Estimated by a model fitted to DFT

{"formula": "hexagonal LaCu2(10-10)/tetragonal TaO2(101) interface", "xc": "ML-r2SCAN+rVV10", "work of separation [J m-2]": 2.09}
{"formula": "orthorhombic Sb2S3(100)/cubic SnTe(110) interface", "xc": "ML-r2SCAN+rVV10", "work of separation [J m-2]": 0.28}